Machine-learning estimates, not calculations

We ran estimated r2SCAN+rVV10 on tetragonal CaHI(001) on a cubic RuSe2(100) substrate and found that its W_sep is 0.62 J/m².
We ran estimated r2SCAN+rVV10 on orthorhombic ZrGe2(010) on a rhombohedral BaSnF6(10-10) substrate (remark: this method failed a lab check: work of separation) and found that its W_sep is 1.92 J/m².